## Mo alloyed with C (T = 600 K)
ML-r2SCAN meta-GGA results
free energy of segregation to grain boundaries: -2.26 eV

## ZnGa3 [I-42d]
ML-HSE06 hybrid DFT results
estimated band gap: 0.00 eV

## BaIrLa2Sr [P4/mmm, No. 123]
ML-r2SCAN meta-GGA results
estimated band gap: 0.00 eV

## ZrC(100)/1L GeSe
ML-r2SCAN+rVV10 with HSE06 band edges results
remark: this method failed a lab check
electron barrier: 1.08 eV

## Cs3Rb9Ba2I16 [Fm-3m]
ML-r2SCAN+rVV10 results
hole mass: 3.9 m_e

## double perovskite La2NiO6Ti
ML-HSE06 hybrid DFT results
estimated band gap: 4.50 eV

## B2BrO4Pr [P-1, No. 2]
ML-r2SCAN meta-GGA results
hole mass: 1.66 m_e

## R-3m NaInS2(10-14) on Fm-3m BaO(100)
ML-r2SCAN+rVV10 results
remark: this method failed a lab check
work of separation: 0.73 J/m²